Machine-learning estimates, not calculations

perovskite SrBiO3 (010) deposited on cubic BAs (110) by estimated r²SCAN+rVV10 -> ideal work of separation 2.3 J/m^2
fcc Ag (100) deposited on monoclinic BiSe2 (100) by estimated r²SCAN+rVV10 (remark: this method failed a lab check: work of separation) -> ideal work of separation 1.2 J/m^2
tetragonal MoSi2 (101) deposited on antiperovskite Ti3AlN (100) by estimated r²SCAN+rVV10 -> ideal work of separation 3.3 J/m^2
orthorhombic Ru5Si3 (110) deposited on cubic RbAu (110) by estimated r²SCAN+rVV10 (remark: this method failed a lab check: work of separation) -> ideal work of separation 1.5 J/m^2
hexagonal LiO (11-20) deposited on cubic PbTiO3 (100) by estimated r²SCAN+rVV10 -> ideal work of separation 1.5 J/m^2
fcc Cu (111) deposited on tetragonal BaSe3 (101) by estimated r²SCAN+rVV10 (remark: this method failed a lab check: work of separation) -> ideal work of separation 1.1 J/m^2
marcasite-type CuSe2 (101) deposited on orthorhombic Na2PtO2 (010) by estimated r²SCAN+rVV10 (remark: this method failed a lab check: work of separation) -> ideal work of separation 0.8 J/m^2
hexagonal Co (0001) deposited on rhombohedral CrBr3 (0001) by estimated r²SCAN+rVV10 (remark: this method failed a lab check: work of separation) -> ideal work of separation 0.4 J/m^2
tetragonal Ca2ZnN2 (001) deposited on tetragonal AgLaOS (001) by estimated r²SCAN+rVV10 -> ideal work of separation 1.4 J/m^2
P4/mmm TiAl(001) on Fm-3m Ir2P(111) by estimated r²SCAN+rVV10 -> ideal work of separation 5.1 J/m^2
orthorhombic HfSi2 (001) deposited on cubic KCl (100) by estimated r²SCAN+rVV10 (remark: this method failed a lab check: work of separation) -> ideal work of separation 0.4 J/m^2
trigonal Ti2O (0001) deposited on orthorhombic BaZnOS (010) by estimated r²SCAN+rVV10 (remark: this method failed a lab check: work of separation) -> ideal work of separation 1.5 J/m^2
hexagonal AlB2 (0001) deposited on α-Pt2Si (101) by estimated r²SCAN+rVV10 -> ideal work of separation 3.4 J/m^2
cubic Ir3Ge7 (100) deposited on hexagonal TaB2 (10-12) by estimated r²SCAN+rVV10 -> ideal work of separation 3.2 J/m^2
monoclinic Pt3Si (10-1) deposited on orthorhombic Sb2Se3 (101) by estimated r²SCAN+rVV10 (remark: this method failed a lab check: work of separation) -> ideal work of separation 1.1 J/m^2
tetragonal BaNb4O6 (001) deposited on ε-Cu15Si4 (100) by estimated r²SCAN+rVV10 -> ideal work of separation 1.4 J/m^2